Rough figures, taken from calculations and perturbed at random.

The value we adopt for the approximate HSE06 migration barrier along [0 0 1] of Br diffusing interstitially in ordered ferroelectric hafnium zirconate (Pc, q = +1) is about 1.72 eV.
The approximate HSE06 prediction for the migration barrier along [0 0 1] of He migration by the interstitial mechanism in BeO (P63mc, wurtzite, charge 0) is 1.73 eV.
Within the approximate r²SCAN approximation, the ΔEm for 3D migration for Ti diffusing interstitially in garnet Y3Al5O12 (Ia-3d, q = +2, unpaired electrons: 2) takes the value 0.75 eV.
Our approximate HSE06 estimate of the ΔEm for 3D migration for Cl diffusing interstitially in corundum aluminium oxide (R-3c, q = -1) (remark: In r2SCAN a form with the displaced host atom further from the guest, or the host further rearranged, lies up to 0.2 eV below the lowest compact form; The r2SCAN search in 270 sites also met a path whose top is at only about 0.8 eV) is 0.74 eV.
Based on approximate HSE06, the migration barrier in the (0 0 1) plane for In diffusing interstitially in GaN (gallium(III) nitride) (q = +3) (remark: In r2SCAN a form with the displaced host atom further from the guest, or the host further rearranged, lies up to 0.3 eV below the lowest compact form) is estimated at about 1.65 eV.
For Ni diffusing interstitially in zinc-blende boron nitride (F-43m, q = 0), the ΔEm for 3D migration at the approximate r²SCAN level of theory is 1.55 eV.
